ordered CeSb0.8As0.2(112) slab (I4/mmm) by ML-r2SCAN -> surface energy γ 0.77 J m-2
MnMg7(211) slab (Fm-3m) by ML-r2SCAN -> surface energy γ 0.85 J m-2